Estimated by a model fitted to DFT

{"formula": "bixbyite scandium oxide", "case": "Ni in an interstitial position paired with a Ge dopant on a Sc site", "xc": "ML-estimated HSE", "remark": "shallow levels aren't counted", "trap level E_t − E_v (2+/+) [eV]": 2.96}
{"formula": "IGZO (InGaZnO4)", "sg": "P2/m, #10", "case": "N in an interstitial position paired with H in an interstitial position, chemically ordered alloy", "xc": "estimated HSE", "remark": "shallow levels aren't counted", "trap level E_t − E_v (+/0) [eV]": 1.36}
{"formula": "alpha-alumina", "sg": "R-3c, #167", "case": "Li dopant on an Al site paired with a Be dopant on an Al site", "xc": "estimated HSE", "remark": "shallow levels aren't counted", "trap level E_t − E_v (2+/+) [eV]": 0.36}
{"formula": "gallium nitride (GaN)", "case": "Li in an interstitial position paired with a P dopant on a Ga site", "xc": "surrogate HSE", "remark": "shallow levels aren't counted", "trap level E_t − E_v (3+/+) [eV]": 2.27}
{"formula": "4H-SiC", "sg": "P63mc", "case": "Ti on Si's site next to interstitial Fe", "xc": "ML-predicted HSE", "remark": "shallow levels aren't counted", "trap level E_t − E_v (+/0) [eV]": 1.96}
{"formula": "HZO (HfZrO4)", "sg": "Pc, #7", "case": "K dopant on a Hf site paired with a Ga dopant on an O site, chemically ordered alloy", "xc": "surrogate HSE", "remark": "shallow levels aren't counted", "trap level E_t − E_v (5-/6-) [eV]": 5.19}
{"formula": "monoclinic hafnium oxide", "case": "Lu dopant on a Hf site paired with a C dopant on a Hf site", "xc": "ML-HSE", "remark": "shallow levels aren't counted", "trap level E_t − E_v (+/0) [eV]": 0.71}
{"formula": "aluminum nitride (AlN)", "case": "W dopant on an Al site paired with a Ga dopant on a N site", "xc": "ML-estimated HSE", "remark": "shallow levels aren't counted", "trap level E_t − E_v (+/0) [eV]": 3.24}
{"formula": "α-quartz SiO2", "sg": "P3221", "case": "interstitial Li next to interstitial Na", "xc": "ML-HSE", "remark": "shallow levels aren't counted", "trap level E_t − E_v (2+/0) [eV]": 5.12}
{"formula": "beta-Ga2O3", "sg": "C2/m", "case": "As on O's site next to Fe on Ga's site", "xc": "surrogate HSE", "remark": "shallow levels aren't counted", "trap level E_t − E_v (6+/5+) [eV]": 0.54}
{"formula": "β-silicon nitride", "case": "Na in an interstitial position paired with a Ge dopant on a Si site", "xc": "ML-predicted HSE", "remark": "shallow levels aren't counted", "trap level E_t − E_v (+/-) [eV]": 3.79}
{"formula": "C", "sg": "Fd-3m", "case": "O on C's site next to interstitial C", "xc": "ML-predicted HSE", "remark": "shallow levels aren't counted", "trap level E_t − E_v (+/0) [eV]": 1.33}